Within ML-HSE06 with spin–orbit coupling, an In₀.₁₈₇₅Ga₀.₈₁₂₅As₀.₇₅P₀.₂₅/GaAs₁₋ₓSbₓ (x = 0.625) heterostructure, coherently strained to (110)-oriented InP (remark: this method failed a lab check) is found to have a valence band offset of In₀.₁₈₇₅Ga₀.₈₁₂₅As₀.₇₅P₀.₂₅ with respect to GaAs₀.₃₇₅Sb₀.₆₂₅ of -0.49 eV. a GaAs/In₀.₈₇₅Al₀.₁₂₅As₀.₁₈₇₅P₀.₈₁₂₅ heterostructure, coherently strained to (001)-oriented GaAs was studied in ML-HSE06 with spin–orbit coupling (remark: this method failed a lab check), where its valence band offset of GaAs with respect to In₀.₈₇₅Al₀.₁₂₅As₀.₁₈₇₅P₀.₈₁₂₅ equals 0.25 eV. an InₓGa₁₋ₓAs (x = 0.4375)/InₓGa₁₋ₓAs (x = 0.0625) heterostructure, coherently strained to (001)-oriented InP was studied in ML-HSE06 with spin–orbit coupling (remark: this method failed a lab check), where its valence band offset of In₀.₄₃₇₅Ga₀.₅₆₂₅As with respect to In₀.₀₆₂₅Ga₀.₉₃₇₅As equals -0.13 eV. Within ML-HSE06 with spin–orbit coupling, an AlP/InₓGa₁₋ₓP (x = 0.25) heterostructure, coherently strained to (110)-oriented ZnS (remark: this method failed a lab check) is found to have a valence band offset of AlP with respect to In₀.₂₅Ga₀.₇₅P of -0.74 eV. an AlAs₁₋ₓPₓ (x = 0.5625)/AlAs₀.₂₅P₀.₅Sb₀.₂₅ heterostructure, coherently strained to (001)-oriented GaAs was studied in ML-HSE06 with spin–orbit coupling (remark: this method failed a lab check), where its valence band offset of AlAs₀.₄₃₇₅P₀.₅₆₂₅ with respect to AlAs₀.₂₅P₀.₅Sb₀.₂₅ equals -0.51 eV. Within ML-HSE06 with spin–orbit coupling, In0.25Ga0.75As0.3125Sb0.6875/Al0.75Ga0.25Sb on GaSb(001) (remark: this method failed a lab check) is found to have a valence band offset of In₀.₂₅Ga₀.₇₅As₀.₃₁₂₅Sb₀.₆₈₇₅ with respect to Al₀.₇₅Ga₀.₂₅Sb of 0.22 eV. ZnSe/GaAs0.625P0.375 on GaAs0.1875P0.8125(001) was studied in ML-HSE06 with spin–orbit coupling (remark: this method failed a lab check), where its valence band offset of ZnSe with respect to GaAs₀.₆₂₅P₀.₃₇₅ equals -0.69 eV. an InₓAl₁₋ₓAs (x = 0.5625)/Hg₀.₅₆₂₅Zn₀.₄₃₇₅S₀.₈₁₂₅Te₀.₁₈₇₅ heterostructure, coherently strained to (001)-oriented InP was studied in ML-HSE06 with spin–orbit coupling (remark: this method failed a lab check), where its valence band offset of In₀.₅₆₂₅Al₀.₄₃₇₅As with respect to Hg₀.₅₆₂₅Zn₀.₄₃₇₅S₀.₈₁₂₅Te₀.₁₈₇₅ equals 0.27 eV. Within ML-HSE06 with spin–orbit coupling, CdS0.375Se0.5625Te0.0625/CdTe on CdSe(110) (remark: this method failed a lab check) is found to have a valence band offset of CdS₀.₃₇₅Se₀.₅₆₂₅Te₀.₀₆₂₅ with respect to CdTe of -1.02 eV. a CdSe/GaAs₁₋ₓSbₓ (x = 0.1875) heterostructure, coherently strained to (001)-oriented GaAs was studied in ML-HSE06 with spin–orbit coupling (remark: this method failed a lab check), where its valence band offset of CdSe with respect to GaAs₀.₈₁₂₅Sb₀.₁₈₇₅ equals -0.88 eV. MgS/Al0.4375Ga0.5625As on GaAs(001) was studied in ML-HSE06 with spin–orbit coupling (remark: this method failed a lab check), where its valence band offset of MgS with respect to Al₀.₄₃₇₅Ga₀.₅₆₂₅As equals -2.32 eV. Within ML-HSE06 with spin–orbit coupling, an InₓGa₁₋ₓAs (x = 0.5625)/In₀.₅Al₀.₅As₀.₈₇₅Sb₀.₁₂₅ heterostructure, coherently strained to (001)-oriented InP (remark: this method failed a lab check) is found to have a valence band offset of In₀.₅₆₂₅Ga₀.₄₃₇₅As with respect to In₀.₅Al₀.₅As₀.₈₇₅Sb₀.₁₂₅ of 0.08 eV. an InAs₁₋ₓSbₓ (x = 0.0625)/Zn₀.₁₂₅Cd₀.₅₆₂₅Mg₀.₃₁₂₅Se heterostructure, coherently strained to (110)-oriented InAs₀.₉₃₇₅Sb₀.₀₆₂₅ was studied in ML-HSE06 with spin–orbit coupling (remark: this method failed a lab check), where its valence band offset of InAs₀.₉₃₇₅Sb₀.₀₆₂₅ with respect to Zn₀.₁₂₅Cd₀.₅₆₂₅Mg₀.₃₁₂₅Se equals 1.13 eV. Within ML-HSE06 with spin–orbit coupling, an InₓGa₁₋ₓAs (x = 0.5)/InₓGa₁₋ₓP (x = 0.4375) heterostructure, coherently strained to (110)-oriented GaAs₀.₄₃₇₅Sb₀.₅₆₂₅ (remark: this method failed a lab check) is found to have a valence band offset of In₀.₅Ga₀.₅As with respect to In₀.₄₃₇₅Ga₀.₅₆₂₅P of 0.26 eV. Within ML-HSE06 with spin–orbit coupling, an InAs₁₋ₓPₓ (x = 0.625)/In₀.₈₁₂₅Al₀.₁₈₇₅As₀.₈₇₅Sb₀.₁₂₅ heterostructure, coherently strained to (001)-oriented GaSb (remark: this method failed a lab check) is found to have a valence band offset of InAs₀.₃₇₅P₀.₆₂₅ with respect to In₀.₈₁₂₅Al₀.₁₈₇₅As₀.₈₇₅Sb₀.₁₂₅ of -0.18 eV. Within ML-HSE06 with spin–orbit coupling, a Ge₁₋ₓSnₓ (x = 0.0625)/Si₁₋ₓGeₓ (x = 0.125) heterostructure, coherently strained to (001)-oriented GaAs (remark: this method failed a lab check) is found to have a valence band offset of Ge₀.₉₃₇₅Sn₀.₀₆₂₅ with respect to Si₀.₈₇₅Ge₀.₁₂₅ of 0.68 eV. Within ML-HSE06 with spin–orbit coupling, In0.625Al0.0625Ga0.3125As/CdSe0.75Te0.25 on ZnTe(110) (remark: this method failed a lab check) is found to have a valence band offset of In₀.₆₂₅Al₀.₀₆₂₅Ga₀.₃₁₂₅As with respect to CdSe₀.₇₅Te₀.₂₅ of 0.47 eV. an In₀.₅₆₂₅Al₀.₄₃₇₅As₀.₃₇₅P₀.₆₂₅/In₀.₆₂₅Al₀.₃₁₂₅Ga₀.₀₆₂₅P heterostructure, coherently strained to (001)-oriented GaAs was studied in ML-HSE06 with spin–orbit coupling (remark: this method failed a lab check), where its valence band offset of In₀.₅₆₂₅Al₀.₄₃₇₅As₀.₃₇₅P₀.₆₂₅ with respect to In₀.₆₂₅Al₀.₃₁₂₅Ga₀.₀₆₂₅P equals 0.19 eV. an In₀.₈₁₂₅Ga₀.₁₈₇₅As₀.₁₈₇₅P₀.₈₁₂₅/MgS₀.₃₁₂₅Se₀.₄₃₇₅Te₀.₂₅ heterostructure, coherently strained to (110)-oriented InP was studied in ML-HSE06 with spin–orbit coupling (remark: this method failed a lab check), where its valence band offset of In₀.₈₁₂₅Ga₀.₁₈₇₅As₀.₁₈₇₅P₀.₈₁₂₅ with respect to MgS₀.₃₁₂₅Se₀.₄₃₇₅Te₀.₂₅ equals 0.90 eV. an InₓGa₁₋ₓAs (x = 0.125)/AlAs₁₋ₓPₓ (x = 0.25) heterostructure, coherently strained to (110)-oriented In₀.₅₆₂₅Ga₀.₄₃₇₅P was studied in ML-HSE06 with spin–orbit coupling (remark: this method failed a lab check), where its valence band offset of In₀.₁₂₅Ga₀.₈₇₅As with respect to AlAs₀.₇₅P₀.₂₅ equals 0.67 eV. Within ML-HSE06 with spin–orbit coupling, a Ge/In₀.₂₅Al₀.₃₇₅Ga₀.₃₇₅As₀.₁₈₇₅Sb₀.₈₁₂₅ heterostructure, coherently strained to (001)-oriented In₀.₁₂₅Al₀.₈₇₅Sb (remark: this method failed a lab check) is found to have a valence band offset of Ge with respect to In₀.₂₅Al₀.₃₇₅Ga₀.₃₇₅As₀.₁₈₇₅Sb₀.₈₁₂₅ of 0.49 eV. Within ML-HSE06 with spin–orbit coupling, an InₓGa₁₋ₓP (x = 0.75)/AlP heterostructure, coherently strained to (001)-oriented In₀.₅Ga₀.₅As (remark: this method failed a lab check) is found to have a valence band offset of In₀.₇₅Ga₀.₂₅P with respect to AlP of 0.24 eV. Within ML-HSE06 with spin–orbit coupling, a Si₁₋ₓGeₓ (x = 0.21875)/Si heterostructure, coherently strained to (001)-oriented Si₀.₂₅Ge₀.₇₅ (remark: this method failed a lab check) is found to have a valence band offset of Si₀.₇₈₁₂₅Ge₀.₂₁₈₇₅ with respect to Si of 0.10 eV. Within ML-HSE06 with spin–orbit coupling, an AlₓGa₁₋ₓN (x = 0.875)/In₀.₀₆₂₅Al₀.₃₇₅Ga₀.₅₆₂₅N heterostructure, coherently strained to (101̄0)-oriented GaN (remark: this method failed a lab check) is found to have a valence band offset of Al₀.₈₇₅Ga₀.₁₂₅N with respect to In₀.₀₆₂₅Al₀.₃₇₅Ga₀.₅₆₂₅N of -0.33 eV. an In₀.₁₂₅Al₀.₈₇₅As₀.₀₆₂₅Sb₀.₉₃₇₅/In₀.₅Al₀.₅As₀.₆₂₅Sb₀.₃₇₅ heterostructure, coherently strained to (001)-oriented GaSb was studied in ML-HSE06 with spin–orbit coupling (remark: this method failed a lab check), where its valence band offset of In₀.₁₂₅Al₀.₈₇₅As₀.₀₆₂₅Sb₀.₉₃₇₅ with respect to In₀.₅Al₀.₅As₀.₆₂₅Sb₀.₃₇₅ equals 0.17 eV. Within ML-HSE06 with spin–orbit coupling, a Ge/InₓGa₁₋ₓAs (x = 0.25) heterostructure, coherently strained to (001)-oriented Si (remark: this method failed a lab check) is found to have a valence band offset of Ge with respect to In₀.₂₅Ga₀.₇₅As of 0.48 eV. Within ML-HSE06 with spin–orbit coupling, Si0.0625Ge0.9375/ZnS0.5625Te0.4375 on Si0.25Ge0.75(110) (remark: this method failed a lab check) is found to have a valence band offset of Si₀.₀₆₂₅Ge₀.₉₃₇₅ with respect to ZnS₀.₅₆₂₅Te₀.₄₃₇₅ of 1.12 eV. an InₓAl₁₋ₓP (x = 0.5)/Al₀.₅₆₂₅Ga₀.₄₃₇₅As₀.₄₃₇₅Sb₀.₅₆₂₅ heterostructure, coherently strained to (110)-oriented InP was studied in ML-HSE06 with spin–orbit coupling (remark: this method failed a lab check), where its valence band offset of In₀.₅Al₀.₅P with respect to Al₀.₅₆₂₅Ga₀.₄₃₇₅As₀.₄₃₇₅Sb₀.₅₆₂₅ equals -0.82 eV. Within ML-HSE06 with spin–orbit coupling, an InₓAl₁₋ₓAs (x = 0.5)/GaAs₁₋ₓPₓ (x = 0.75) heterostructure, coherently strained to (110)-oriented InP (remark: this method failed a lab check) is found to have a valence band offset of In₀.₅Al₀.₅As with respect to GaAs₀.₂₅P₀.₇₅ of -0.24 eV. ZnSe/GaAs0.75Sb0.25 on GaAs(110) was studied in ML-HSE06 with spin–orbit coupling (remark: this method failed a lab check), where its valence band offset of ZnSe with respect to GaAs₀.₇₅Sb₀.₂₅ equals -1.37 eV. Within ML-HSE06 with spin–orbit coupling, AlP/In0.5625Al0.4375As on In0.625Al0.375As(001) (remark: this method failed a lab check) is found to have a valence band offset of AlP with respect to In₀.₅₆₂₅Al₀.₄₃₇₅As of -0.31 eV. an InAs/In₀.₇₅Ga₀.₂₅As₀.₈₇₅P₀.₁₂₅ heterostructure, coherently strained to (110)-oriented InSb was studied in ML-HSE06 with spin–orbit coupling (remark: this method failed a lab check), where its valence band offset of InAs with respect to In₀.₇₅Ga₀.₂₅As₀.₈₇₅P₀.₁₂₅ equals -0.09 eV.